Surrogate-model predictions

When the Ga_Cd substitutional defect immediately neighbouring Sc substituting for Cd in zinc-blende CdTe is calculated with ML-predicted HSE06, the binding energy in the neutral charge state is -0.21 eV.
We ran ML-estimated HSE06 on Bi on Si's site next to N on Si's site in SiGe, ordered as zinc blende (the real alloy is random) and found that its energy lowering upon pairing, Bi_Si(+1) + N_Si(-1) → Bi_Si–N_Si(0) is 0.83 eV.
We ran estimated HSE06 on an O_N substitution paired with interstitial Be in c-BN and found that its charge-neutral pair binding energy is 1.46 eV.
When the nearest-neighbour pair of N occupying one O site and C occupying one O site in bixbyite Y2O3 is calculated with ML-HSE06, the energy gain upon C_O(+4) + N_O(-1) → C_O–N_O(+3) is 3.65 eV.